## melt-quenched amorphous As–Sb–Te–Se (14 at.% As, 12 at.% Sb, 60 at.% Te and 14 at.% Se)
ML-r2SCAN+rVV10 results
remark: a learned potential made the glass
mean coordination number: 2